Properties predicted by machine learning (not calculations).

Formula, Space group, System, Method, Λ_median of heat-carrying phonons [nm]
La3CuSiS7, "P6_3, hexagonal", at a temperature of 300 K, ML-r²SCAN, 49
Ba2Mo2O5, Pna21, at 300 K, ML-r²SCAN, 28.3